{"compound": "UAc2As2N2", "space_group": "C2/m", "system": "(1 1 2)-oriented surface, from the bulk band edges", "method": "ML-r2SCAN", "IP [eV]": 3.93}
{"compound": "SrSc2Bi2O", "space_group": "P4/mmm", "system": "(113) surface", "method": "ML-RPBE", "adsorption energy of atomic nitrogen at the GGA-RPBE level [eV]": -0.27}
{"compound": "RhEr2K3S6", "space_group": "C2/m", "system": "neutral vacant Rh site, Rh-rich regime", "method": "ML-r2SCAN", "defect formation enthalpy ΔH_f [eV]": 4.15}
{"compound": "P63mc CdBr2(0001) [4H polytype] on P31c Ge3N4(10-10)", "method": "ML-r2SCAN+rVV10 with HSE06 band edges", "VBM of CdBr2 relative to Ge3N4 [eV]": -2.06}